1. monoclinic SrAl₁₀Ga₈AgPd (C2/m, No. 12): ML-r²SCAN B0 77 GPa
2. RuZn₃ contact to InP(110): ML-r2SCAN with HSE06 band edges (remark: this method failed a lab check) n-type Schottky barrier height 0.3 eV
3. monoclinic C₇H₆N₄S₃ (P2₁, No. 4): ML-HSE06 estimated band-gap energy 2.4 eV
4. tetragonal Sr₂NiBON(001) slab (P4/nmm, No. 129): ML-r²SCAN surface formation energy 0.6 J m-2